| crystal | space group | system | method | remark | result |
|---|---|---|---|---|---|
| bilayer PdTeSe | - | - | ML-r2SCAN+rVV10 | this method failed a lab check | ideal work of separation 0.60 J/m2 |
| Cs2K3Tl4Tc3Br18 | P-1 | - | ML-r2SCAN+U+rVV10 | - | hole mass 8 m_e |
| K2LiNbSe4 | Fddd | - | ML-r2SCAN | - | electronic dielectric permittivity εel (r2SCAN meta-GGA) 4.3 |
| Sr6ZrO8 | Fm-3m | Cl substituting for O | ML-r2SCAN with HSE06 band edges | further charges may be stable | transition level ε(1+/0) measured from the VBM 4.8 eV |